Surrogate-model predictions

When Ag substituting for Ga with the In-on-Ga substitution as its nearest neighbour in zinc-blende GaP (F-43m) is calculated with ML-estimated HSE06, the complex binding energy with E_F at mid-gap is -0.01 eV.
When B on Hf's site next to C on O's site in monoclinic HfO2 (P21/c) is calculated with ML-estimated HSE06, the energy lowering upon pairing, B_Hf(-1) + C_O(-2) → B_Hf–C_O(-3) is 0.61 eV.
We ran ML-estimated HSE06 on the Mo-on-Ga substitution as a nearest neighbour of one Be atom in place of a host Ga atom in monoclinic Ga2O3 and found that its binding energy (positive if they attract) (Be_Ga(-1) + Mo_Ga(0) → Be_Ga–Mo_Ga(-1)) is 0.09 eV.
We ran ML-estimated HSE06 on the nearest-neighbour pair of one Na atom in an interstitial position and Co at an interstitial site in silicon and found that its binding energy of the neutral pair is 0.23 eV.
We ran ML-predicted HSE06 on the F_O-Mg_Be pair in wurtzite BeO and found that its binding energy (positive if they attract) (F_O(-3) + Mg_Be(0) → F_O–Mg_Be(-3)) is 1.72 eV.
We ran surrogate HSE06 on Re on Al's site next to interstitial Al in wurtzite AlN and found that its association energy for Re_Al(0) + Al_i(+3) → Re_Al–Al_i(+3) is 1.32 eV.
When W on the Al site beside Ga on the La site in rhombohedral LaAlO3 is calculated with ML-HSE06, the fixed-charge binding energy for Ga_La(0) + W_Al(+3) → Ga_La–W_Al(+3) is 0.53 eV.
When P substituting for Si beside C replacing a Si atom in zircon, ZrSiO4 is calculated with surrogate HSE06, the binding energy for all-neutral constituents is 0.5 eV.
We ran ML-estimated HSE06 on Sr occupying one W site paired with substitutional I on the Se site at nearest-neighbour distance in 2H-WSe2 and found that its stabilization energy of the pair in I_Se(+1) + Sr_W(-3) → I_Se–Sr_W(-2) is 1.35 eV.
When Sn in place of one Zr atom next to a Fe_i interstitial in monoclinic ZrO2 (P21/c) is calculated with ML-HSE06, the association energy for Sn_Zr(-2) + Fe_i(0) → Sn_Zr–Fe_i(-2) is 0.33 eV.
We ran ML-HSE06 on a pair made of a Li-on-Ga substitution and interstitial vanadium in wurtzite GaN and found that its binding energy (positive if they attract) (Li_Ga(-2) + vanadium_i(+3) → Li_Ga–vanadium_i(+1)) is 4.34 eV.
When substitutional Li on the Al site adjacent to the Re-on-Al substitution in α-Al2O3 is calculated with estimated HSE06, the energy released by the reaction Li_Al(-1) + Re_Al(+2) → Li_Al–Re_Al(+1) is 2.46 eV.
We ran ML-HSE06 on an extra Be atom between lattice sites as a nearest neighbour of Cu at an interstitial site in α-quartz SiO2 (P3221) and found that its binding energy (positive if they attract) (between neutral defects) is 1.27 eV.
When tin in place of one silicon atom next to tin replacing a silicon atom in 4H-SiC is calculated with ML-estimated HSE06, the binding energy in the neutral charge state is -0.17 eV.
When the Sn_Zn-Y_In pair in crystalline InGaZnO4, with Ga and Zn ordered in rows is calculated with surrogate HSE06, the binding energy (positive if they attract) (Sn_Zn(+2) + Y_In(0) → Sn_Zn–Y_In(+2)) is 0.05 eV.
We ran ML-predicted HSE06 on the first-neighbour pair formed by a single O interstitial and the C-on-O substitution in hexagonal La2O3 and found that its binding energy (attraction positive) for C_O(0) + O_i(-2) → C_O–O_i(-2) is 1.12 eV.